Estimated by a model fitted to DFT

When Pb(001) in contact with CdF2(111) (fluorite structure) is calculated with ML-r2SCAN+rVV10 (remark: this method failed a lab check: a work of adhesion's change between two substrates), the work of separation is 0.56 J/m². We ran ML-r2SCAN+rVV10 on Fd-3m HfMo2(111) on Fd-3m Ge(111) (remark: this method failed a lab check: work of separation) and found that its work of separation is 3.35 J/m². When Ge2ON2(110) [Cmc21] deposited on Ca2Nb2O7(110) [Fd-3m] is calculated with ML-r2SCAN+rVV10, the work of separation is 1.01 J/m². When HoTe(100) [Fm-3m] deposited on ZrGe(010) [Pnma] is calculated with ML-r2SCAN+rVV10, the work of separation is 1.53 J/m². When W(110) [Im-3m] deposited on NbN(10-10) [P-6m2] is calculated with ML-r2SCAN+rVV10, the work of separation is 3.73 J/m². When P63/mmc Re(10-11) on Fm-3m Co2FeAl(110) is calculated with ML-r2SCAN+rVV10, the work of separation is 5.27 J/m². We ran ML-r2SCAN+rVV10 on I4/mcm Mo5Si3(100) on P63/mmc TiSe(10-10) and found that its work of separation is 2.38 J/m². When CdTe(111)B [F-43m] deposited on BaMg2As2(0001) [P-3m1] is calculated with ML-r2SCAN+rVV10, the work of separation is 0.81 J/m². When Ra(110) [Im-3m] deposited on CuMnAs(001) [P4/nmm] is calculated with ML-r2SCAN+rVV10, the work of separation is 1.87 J/m². When Pb(111) [Fm-3m] deposited on Ti2AlN(10-10) [P63/mmc] is calculated with ML-r2SCAN+rVV10, the work of separation is 1.4 J/m². We ran ML-r2SCAN+rVV10 on Cu2CdSnS4(001) [I-42m] deposited on LaOCl(001) [P4/nmm] and found that its work of separation is 0.46 J/m². We ran ML-r2SCAN+rVV10 on Fd-3m ZrMo2(100) on Fm-3m PtIn2(111) and found that its work of separation is 3.11 J/m². We ran ML-r2SCAN+rVV10 on Mo(100) [Im-3m] deposited on Ti3InN(100) [Pm-3m] and found that its work of separation is 4.55 J/m². We ran ML-r2SCAN+rVV10 on P4/mbm Nb3B2(100) on P63/mmc Mg(0001) and found that its work of separation is 2.35 J/m². We ran ML-r2SCAN+rVV10 on PrOI(001) [P4/nmm] deposited on Cu2CdSnTe4(001) [I-42m] and found that its work of separation is 0.19 J/m². When P63/mmc Sr(10-11) on Pm-3n Mo3Ga(110) is calculated with ML-r2SCAN+rVV10, the work of separation is 2.43 J/m². We ran ML-r2SCAN+rVV10 on CuAu(101) in contact with MoN(0001) (δ-MoN structure) (remark: this method has passed no lab check, and failed one on pairs that react) and found that its work of separation is 2.14 J/m². We ran ML-r2SCAN+rVV10 on AgCuS(010) [Cmcm] deposited on Ga2AsP(001) [P-4m2] [zincblende (100)] and found that its work of separation is 0.69 J/m². We ran ML-r2SCAN+rVV10 on P-3m1 Zr5Te6(10-10) on P-31m InSiTe3(0001) (remark: this method failed a lab check: work of separation) and found that its work of separation is 0.36 J/m². We ran ML-r2SCAN+rVV10 on Pm-3m RuAl(100) on R3c ZnSnO3(11-20) (remark: this method failed a lab check: work of separation) and found that its work of separation is 2.57 J/m². We ran ML-r2SCAN+rVV10 on AuSn(0001) [P63/mmc] deposited on W(100) [Im-3m] and found that its work of separation is 3.58 J/m². When P-3m1 PtTe2(0001) on P-31m Ta2N(11-2-1) is calculated with ML-r2SCAN+rVV10, the work of separation is 1.74 J/m². When Ru(0001) [P63/mmc] deposited on TaS2(0001) [P63/mmc] is calculated with ML-r2SCAN+rVV10, the work of separation is 2.35 J/m². We ran ML-r2SCAN+rVV10 on Lu(0001) [P63/mmc] deposited on CuAlTe2(103) [I-42d] (remark: this method failed a lab check: work of separation) and found that its work of separation is 2.15 J/m². We ran ML-r2SCAN+rVV10 on ZrGe(001) [Pnma] deposited on Ir(110) [Fm-3m] and found that its work of separation is 4.17 J/m². When BaTiO3(100) [P4mm] deposited on MoS2(0001) [R3m] is calculated with ML-r2SCAN+rVV10, the work of separation is 0.66 J/m². We ran ML-r2SCAN+rVV10 on Ti3AlN(111) [Pm-3m] deposited on B6P(0001) [R-3m] (remark: this method failed a lab check: work of separation) and found that its work of separation is 4.79 J/m². When I4/mcm Ni2B(211) on R-3m RbErO2(10-14) is calculated with ML-r2SCAN+rVV10 (remark: this method failed a lab check: work of separation), the work of separation is 1.35 J/m². We ran ML-r2SCAN+rVV10 on TaGe2(10-11) [P6222] deposited on RbHoSe2(0001) [R-3m] (remark: this method failed a lab check: work of separation) and found that its work of separation is 0.36 J/m². We ran ML-r2SCAN+rVV10 on NiAs(10-10) [P63/mmc] deposited on Cs2ZrCl6(100) [Fm-3m] (remark: this method failed a lab check: work of separation) and found that its work of separation is 0.17 J/m². When CrSBr(001) [Pmmn] deposited on CsAuCl3(001) [I4/mmm] is calculated with ML-r2SCAN+rVV10, the work of separation is 0.15 J/m². We ran ML-r2SCAN+rVV10 on YCo5(0001) [P6/mmm] deposited on LaPd3(100) [Pm-3m] and found that its work of separation is 3.59 J/m².